ML estimates (not simulated directly).

1. GdN3Zn9 (R32): ML-r2SCAN, quasi-harmonic to first order mean linear thermal expansion at 300 K by r2SCAN 13 10⁻⁶/K
2. Zr3Cu4Zn2 (Cccm): ML-r2SCAN+rVV10, quasi-harmonic to first order mean linear thermal expansion at 300 K by r2SCAN 12 10⁻⁶/K
3. ordered Cs0.5Li0.5Te2 (P212121): ML-r2SCAN+rVV10, quasi-harmonic to first order mean linear thermal expansion at 300 K by r2SCAN 29 10⁻⁶/K
4. ordered Cs0.75Li0.25Sn (Cmcm): ML-r2SCAN, quasi-harmonic to first order mean linear thermal expansion at 300 K by r2SCAN 29 10⁻⁶/K
5. BP (P-1): ML-r²SCAN mean linear thermal expansion at 300 K 4 ppm/K
6. bismuth indate (Pnma): ML-r²SCAN mean linear thermal expansion at 300 K 8 ppm/K
7. GeBTePO7 (P-1): ML-r²SCAN mean linear thermal expansion at 300 K 10 ppm/K
8. Bi2MnZr21Sb9 (P3m1): ML-r2SCAN+rVV10, quasi-harmonic to first order mean linear thermal expansion at 300 K by r2SCAN 9 10⁻⁶/K
9. Ba3PdAg2 (Pnma): ML-r2SCAN, quasi-harmonic to first order mean linear thermal expansion at 300 K by r2SCAN 19 10⁻⁶/K
10. GaPt6V (P4/mmm): ML-r2SCAN, quasi-harmonic to first order mean linear thermal expansion at 300 K by r2SCAN 10 10⁻⁶/K
11. RhMo2B2 (Immm): ML-r2SCAN, quasi-harmonic to first order mean linear thermal expansion at 300 K by r2SCAN 6 10⁻⁶/K
12. Cu6SrBa2Si3Se12 (P-1): ML-r2SCAN+rVV10 mean linear thermal expansion at 300 K 15 ppm/K
13. SnPo (Fm-3m): ML-r2SCAN+rVV10 mean linear thermal expansion at 300 K 23 ppm/K
14. CaB2S4 (Cccm): ML-r2SCAN+rVV10, quasi-harmonic to first order mean linear thermal expansion at 300 K by r2SCAN 11 10⁻⁶/K
15. H6C4BrO2 (Pmmn): ML-r²SCAN mean linear thermal expansion at 300 K 26 ppm/K
16. Zr5SiSnC3 (P21/c): ML-r2SCAN, quasi-harmonic to first order mean linear thermal expansion at 300 K by r2SCAN 7 10⁻⁶/K